Rough figures, taken from calculations and perturbed at random

crystal & symmetry & case & method & remark & result \\
\hline
monoclinic zirconium oxide & P2$_{1}$/c, #14 & $\mathrm{Mg_{Zr}}$–$\mathrm{La_{Zr}}$ pair & approximate HSE & the host may rearrange around La_Zr–Mg_Zr(+1); a lower state of La_Zr–Mg_Zr(+1) may be missing; the host may rearrange around La_Zr–Mg_Zr(0) & transition level below conduction band (+1/0) 4.43 eV \\
h-boron nitride & P6$_{3}$/mmc, #194 & $\mathrm{O_{N}}$–$\mathrm{O_{N}}$ pair & approximate HSE & - & transition level below conduction band (+2/+1) 2.41 eV \\
InGaZnO4 & P2/m & vacancy of O next to a vacancy of Zn, an ordered alloy & approximate HSE & at or just beyond a band edge in HSE06 & transition level below conduction band (0/-2) -0.54 eV \\
monoclinic HfO2 & P21/c & Mg on Hf's site next to Sc on Hf's site & approximate HSE & the host may rearrange around Mg_Hf–Sc_Hf(+1) & transition level below conduction band (+1/0) 4.97 eV \\